Approximate values from a learned model for materials that may not exist

Within ML-r2SCAN+rVV10 and r2SCAN, RbHoBiIrS₅ (P2₁) is found to have a Fröhlich polaron coupling constant for holes of 2.2.
Sb₃Te₃RuRh₁₀ (Pmc2₁) was studied in ML-r2SCAN, where its maximum ρλ over the transport axes equals 72 ×10⁻¹⁶ Ω m².